Values estimated by a neural network for materials that may not exist.

amorphous In46Zn32Sb22 oxide; ML-r²SCAN+rVV10 (remark: a learned potential made the glass); Young's modulus: 103 GPa
amorphous Co58B32P10 oxide; ML-r²SCAN+rVV10 (remark: a learned potential made the glass); Young's modulus: 70 GPa
a-Co<sub>64</sub>Fe<sub>13</sub>Ta<sub>9</sub>P<sub>14</sub>; ML-r²SCAN (remark: a learned potential made the glass; the modulus is about 15% above a fully relaxed glass's); Young's modulus: 167 GPa
amorphous Ta77Zr18Al5 oxide; ML-r²SCAN+rVV10 (remark: a learned potential made the glass); Young's modulus: 98 GPa
melt-quenched amorphous Zn<sub>19</sub>C<sub>81</sub>; ML-r²SCAN (remark: a learned potential made the glass; the modulus is about 15% above a fully relaxed glass's); Young's modulus: 149 GPa
melt-quenched amorphous Zr<sub>13</sub>Te<sub>48</sub>Se<sub>39</sub>; ML-r²SCAN+rVV10 (remark: a learned potential made the glass); Young's modulus: 21.1 GPa
melt-quenched amorphous Zn<sub>43</sub>Si<sub>25</sub>H<sub>32</sub> (mass density 1.875 g cm⁻³); ML-r²SCAN+rVV10 (remark: a learned potential made the glass); Young's modulus: 60 GPa
melt-quenched amorphous (Al<sub>2</sub>O<sub>3</sub>)<sub>0.527</sub>(SiO<sub>2</sub>)<sub>0.366</sub>(ZrO<sub>2</sub>)<sub>0.107</sub>; ML-r²SCAN+rVV10 (remark: a learned potential made the glass); Young's modulus: 128 GPa